Estimates, from a fitted model

# ML-estimated formation enthalpy [eV/atom]; ML-estimated tensile modulus [GPa]; ML-estimated Debye temperature [kelvins]
Rh23N6 (space group Fm-3m) is 0.15 270 375
Rh2SiO4F2 is -1.91 170 460
Lu2Hg is -0.44 90 185
Li2PdO3 is -1.44 140 478
AgSmSe2 is -1.38 62 209
ZnIn2F8 is -2.68 80 332
Ti0.93Sc0.07N is -1.80 450 860
Ti6Si5 is -0.82 250 602
CsScBP2HO9 is -2.75 90 449
Al0.12Nb5.88Zn7 is -0.20 220 386
Sr5CaTe6 is -1.95 56 210
KZnI3 is -1.14 16 118
Ir0.48Sn0.52O2 is -1.39 240 467
Na3InO3 is -1.71 70 375
ReAsH4O4 is -1.00 28 239
Cu0.1Pt0.9 is -0.03 200 260
RbFe2Cl3O5 is -1.08 35 235
RbH2IO is -1.26 15 148
Tl3AgH2Cl6 is -0.86 16 125
La3Dy3Al8O21 is -3.70 260 587
Rb2NaNdF6 (space group Fm-3m) is -3.56 50 276
lanthanum(II) fluoride (LaF2) (space group P6/mmm) is -3.90 90 311
MnSTe4 is -0.25 44 178
Ge2Te3 is -0.12 28 149
AuGe is -0.01 78 182
aluminum fluoride oxide (AlOF) is -3.73 260 828
SrSb2 is -0.70 49 203
GePbS2 is -0.47 44 192
CuO3Ti is -2.30 140 451
La3In11 is -0.49 63 189
Dy2LuCo2 is -0.23 66 194
Rb2ZrO3 is -2.76 58 277